Estimated by a model fitted to DFT

| compound | theory | remark | work of separation [J/m^2] |
|---|---|---|---|
| HoHg(110) on LuNbO₄(010) | ML-r2SCAN+rVV10 | this method failed a lab check: work of separation | 1.36 |
| Pd₂Si(101̄0) on LuTaO₄(111̄) | ML-r2SCAN+rVV10 | this method failed a lab check: work of separation | 0.85 |
| P4/mmm FePt(001) on C2/m Hf2Te(001) | ML-r2SCAN+rVV10 | - | 2.26 |
| F-43m ZnTe(111)B on R-3 MgTiO3(0001) | ML-r2SCAN+rVV10 | - | 0.85 |